Estimates for ideal, clean interfaces

Compound	Method	Remark	Work of interfacial separation [J m-2]
CuAu(001)/monoclinic Al2O3(100) interface	ML-estimated r²SCAN+rVV10	this method failed a lab check: work of separation	1.1
CaIn2P2(0001)/InN(0001)A interface	ML-estimated r²SCAN+rVV10	-	2.1
Os(0001)/SrSi6N8(010) interface	ML-estimated r²SCAN+rVV10	this method failed a lab check: work of separation	3.2
Ta4N5(001)/RbBr(100) interface	ML-estimated r²SCAN+rVV10	this method failed a lab check: work of separation	0.6